Surrogate-model predictions

formula & method & remark & work of separation [J/m²] \\
\hline
BaMg$_2$Sb$_2$(0001) covered by K$_3$Sb(0001) & ML-estimated r2SCAN+rVV10 & - & 0.55 \\
I4/mmm NbPd3(001) on Pm-3m YbIn(111) & ML-estimated r2SCAN+rVV10 & - & 2.88 \\
BeS(111)B covered by β-W(111) & ML-estimated r2SCAN+rVV10 & this method failed a lab check: work of separation & 2.87 \\
AgCd$_2$GaS$_4$(100) covered by KBr(110) & ML-estimated r2SCAN+rVV10 & - & 0.37 \\
Si(111) covered by SmRh(110) & ML-estimated r2SCAN+rVV10 & this method failed a lab check: work of separation & 2.89 \\
RbYS$_2$(0001) covered by PtTe$_2$(0001) & ML-estimated r2SCAN+rVV10 & this method failed a lab check: work of separation & 0.27 \\
Ag(111)/FeSi-structured CoSi(001) & ML-estimated r2SCAN+rVV10 & this method has passed no lab check, and failed one on pairs that react & 2.2 \\
Cmcm NbB(010) on I4/mmm Gd2BiO2(001) & ML-estimated r2SCAN+rVV10 & - & 3.05 \\
NiAl(110)/tugarinovite-structured MoO$_2$(100) & ML-estimated r2SCAN+rVV10 & this method has passed no lab check, and failed one on pairs that react & 1.81 \\
ScPd$_3$(110) covered by SrNb$_4$O$_6$(001) & ML-estimated r2SCAN+rVV10 & - & 1.66 \\
hexagonal CdS(10$\bar{1}$0) covered by Nb$_5$Se$_4$(110) & ML-estimated r2SCAN+rVV10 & this method failed a lab check: work of separation & 0.95 \\
Pnma Ru2Si(001) on P63/mmc C(0001) & ML-estimated r2SCAN+rVV10 & - & 0.51 \\